- Co2 Cu1(314) surface (No. 139): ML-DFT-r2SCAN workfunction 4.58 eV
- C17H17N3O2S (P21): ML-r2SCAN+rVV10 CBM effective mass 7.5 m₀
- La₀.₅Bi₀.₅Sc₀.₂₅Lu₀.₇₅O₃/Ba₀.₅Ca₀.₅Zr₀.₂₅Hf₀.₇₅O₃ heterostructure (substrate: LaScO₃(001)): an ML model of a dielectric-dependent hybrid with spin–orbit coupling (remark: this method failed a lab check) band offset CBM(second layer) − CBM(first layer) 0.59 eV
- As3 Cr4 Se1 V1 (No. 139): ML-DFT-HSE06 predicted E_gap 0.00 eV
- C₄H₁₄N₁₂O₂ (No. 14), C-site vacancy, Δμ at the growth limit of lowest defect ΔH_f: ML-r2SCAN with HSE06 band edges (remark: further charges may be stable) formation energy ΔE_f with the Fermi level at the center of the bandgap 1.64 eV
- F1 I2 N6 O5 Zr11 (No. 160): ML-DFT-r2SCAN predicted E_gap 0.00 eV
- Hf2Nb4PtMg (P-3), (2-1-12) surface: ML-DFT-r2SCAN surface energy 2.02 J m-2
- Ba2 F9 Ta1(112̄1) surface (No. 189), from the bulk band edges: ML-DFT-HSE06 ionization energy 10.44 eV
- I1 La2 Na1 Po2 Sb2(001) surface (No. 129): ML-r2SCAN+rVV10 workfunction 3.99 eV
- MgS/InₓAl₁₋ₓAs (x = 0.25) heterostructure (substrate: GaAs(110)): ML-HSE06 with spin–orbit coupling (remark: this method failed a lab check) band offset VBM(first layer) − VBM(second layer) -2.43 eV
- monolayer Bi2Te3 on Ca2N: ML-r2SCAN+rVV10 work of adhesion W_adh for rigid separation 2.00 J m-2
- Ge3 O4 (No. 14), T/K = 300: ML-r2SCAN+rVV10 lattice thermal conductivity without isotope scattering 12.5 W/(m·K)
- Co2 Cu1 Pt2 Sb1 Zr3 (No. 8): ML-DFT-r2SCAN heat of formation -0.67 eV/atom
- SrZnPH (P3m1): ML-DFT-r2SCAN CBM effective mass 0.40 m₀
- B2 Be2 F1 K1 O6 Sr1 (No. 176): an ML model of an optimally tuned hybrid with spin-orbit coupling predicted E_gap 9.03 eV
- PbTi0.25Ge0.75O3/SrHf0.5Sn0.5O3 on SrTiO3(001): an ML model of a dielectric-dependent hybrid with spin–orbit coupling (remark: this method failed a lab check) band offset VBM(first layer) − VBM(second layer) 1.50 eV
- Ca1 In2 Se4 (No. 66): ML-DFT-r2SCAN hole effective mass 0.74 m₀
- Li₃PO₄ (110) covered by Ag (001): ML-r2SCAN+rVV10 with HSE06 band edges electron barrier height 4.61 eV
- In₀.₅Al₀.₁₂₅Ga₀.₃₇₅As/InₓGa₁₋ₓAs (x = 0.1875) heterostructure (substrate: InP(001)): ML-HSE06 with spin–orbit coupling (remark: this method failed a lab check) band offset VBM(first layer) − VBM(second layer) -0.18 eV
- NaRbHfF6 (P-31c): ML-DFT-r2SCAN predicted E_gap 7.69 eV
- Bi2 Ge1 Te4(0001) surface (No. 166): ML-DFT-r2SCAN ionization energy 5.33 eV
- amorphous Fe–Ni–P–C (48 at.% Fe, 7 at.% Ni, 33 at.% P and 12 at.% C): ML-DFT-r2SCAN (remark: a learned potential made the glass) density 6.19 g/cm³
- Ba1 F12 Y6 (No. 166): ML-DFT-r2SCAN CBM effective mass 1.18 m₀
- Ge₁₋ₓSnₓ (x = 0.125)/Si₁₋ₓGeₓ (x = 0.8125) heterostructure (substrate: Si(001)): ML-HSE06 with spin–orbit coupling (remark: this method failed a lab check) band offset CBM(second layer) − CBM(first layer) 0.05 eV
- Cd₂SeTe (001)/WRh₃ interface: ML-DFT-r2SCAN interfacial energy 1.06 J m-2
- Ba2AgTi4Al3 (P-4m2): ML-DFT-r2SCAN G 26.4 GPa
- MnSi on diamond(001): ML-DFT-r2SCAN interfacial energy 4.50 J m-2
- Al3 Ga1 In4 O5 (No. 6): ML-DFT-r2SCAN G 30.7 GPa
- Sc6MgHf (P4/mmm): ML-DFT-r2SCAN electrical resistivity at 300 K 116 uOhm cm
- Fm-3m CaO(100) on Ia-3 Y2O3(110): ML-r2SCAN+rVV10 (remark: this method failed a lab check) work of separation 1.08 J m-2
- Fe3 Ni3 Ta2 (No. 47): ML-DFT-r2SCAN G 97 GPa
- Nb₂C (011̄1) covered by Fe (110): ML-r2SCAN+rVV10 (remark: this method failed a lab check) work of separation 4.09 J m-2